LiSc6Sn7Te5S3 in Cmme by ML-r2SCAN (remark: without LO-TO splitting) → top zone-centre optical mode 327 1/cm
CuMnGaS3 in I-42d by ML-r2SCAN (remark: without LO-TO splitting) → top zone-centre optical mode 351 1/cm
Ag2HgReS4 in I-42m by ML-r2SCAN (remark: without LO-TO splitting) → top zone-centre optical mode 405 1/cm
Zn2(TeO3)Cl2 in Pnma by ML-r2SCAN (remark: without LO-TO splitting) → top zone-centre optical mode 811 1/cm